ML estimates for possibly hypothetical materials

We ran ML-vdW-DF3-opt2 on GeTe2SbS4 [P-3m1] and found that its predicted band gap is 0.00 eV.

We ran ML-r²SCAN on orthorhombic RuAuCl6 [Pca21, no. 29] and found that its predicted band gap is 0.43 eV.

When Mg5Be4 [C2/m] is calculated with ML-r²SCAN, the predicted band gap is 0.00 eV.

We ran ML-r²SCAN on tetragonal Pd8CuInMn2 [P4/nmm, no. 129] and found that its predicted band gap is 0.00 eV.

We ran ML-r²SCAN on orthorhombic Y3Mn33Ge4Ir2Ru5 [Imm2, no. 44] and found that its predicted band gap is 0.00 eV.

We ran ML-r²SCAN on hexagonal CuNiMn [P-62m, no. 189] and found that its predicted band gap is 0.00 eV.

We ran ML-r²SCAN on monoclinic Nb24ZnSr11O72 [Pm, no. 6] and found that its predicted band gap is 2.90 eV.

We ran ML-r2SCAN+rVV10 on orthorhombic DyAcRaK2Te5 [P212121, no. 19] (remark: 4f levels left out) and found that its predicted band gap is 1.87 eV.